Surrogate-model predictions

We ran ML-predicted r2SCAN+rVV10 on Be(0001) on MgB2(10−11) (aluminium diboride structure) (remark: this method has passed no lab check, and failed one on pairs that react) and found that its interface separation energy is 2.6 J/m^2. When Rh$_{2}$P (100) grown on AlInN$_{2}$ (110) [wurtzite (10-10)] is calculated with ML-predicted r2SCAN+rVV10 (remark: this method failed a lab check: work of separation), the work of separation per unit area is 2.97 J/m^2. We ran ML-predicted r2SCAN+rVV10 on MoSe$_{2}$ (0001) grown on hexagonal GaN (0001)B and found that its work of separation per unit area is 0.42 J/m^2. We ran ML-predicted r2SCAN+rVV10 on V (111) grown on InN (0001)B (remark: this method failed a lab check: work of separation) and found that its work of separation per unit area is 5.44 J/m^2. We ran ML-predicted r2SCAN+rVV10 on AuSn (10$\bar{1}$1) grown on ZrRu (110) and found that its work of separation per unit area is 2.85 J/m^2. When ZrRu (111) grown on TbAs (100) is calculated with ML-predicted r2SCAN+rVV10, the work of separation per unit area is 2.74 J/m^2. We ran ML-predicted r2SCAN+rVV10 on monoclinic MoO$_{2}$ (010) grown on tetragonal BaTiO$_{3}$ (100) (remark: this method failed a lab check: work of separation) and found that its work of separation per unit area is 1.41 J/m^2. We ran ML-predicted r2SCAN+rVV10 on Mo (110) grown on Pt$_{2}$Te$_{3}$ (0001) and found that its work of separation per unit area is 2.12 J/m^2.